Rough figures, taken from calculations and perturbed at random

With approximate HSE06, we obtain for the Al vacancy beside N at an O site in θ-Al2O3 (remark: N_O–v_Al(-3) may not be converged; N_O–v_Al can rearrange into a lower defect; v_Al(-3) may not be converged) an energy lowering upon pairing, N_O(0) + v_Al(-3) → N_O–v_Al(-3) of 0.03 eV. With approximate HSE06, we obtain for Al on Ga's site next to F on O's site in monoclinic Ga2O3 a neutral-state association energy of -0.29 eV. With approximate HSE06, we obtain for a missing Si atom beside S on the C site in 4H-SiC (remark: S_C–v_Si can rearrange into a lower defect; v_Si can rearrange into a lower defect) a binding energy (positive if they attract) (S_C(+1) + v_Si(-2) → S_C–v_Si(-1)) of 5.45 eV. Calculations on the 1NN complex of the Mg_B substitutional defect with Al occupying one B site in h-BN (P63/mmc) with approximate HSE06 (remark: Al_B–Mg_B(+1) has rearranged away from the named sites) yield a binding energy (positive if they attract) (Al_B(0) + Mg_B(+1) → Al_B–Mg_B(+1)) of 0.65 eV. Calculations on an extra, interstitial H atom paired with an extra, interstitial N atom in wurtzite GaN (P63mc) with approximate HSE06 yield a binding energy associated with H_i(+1) + N_i(0) → H_i–N_i(+1) of 1.94 eV.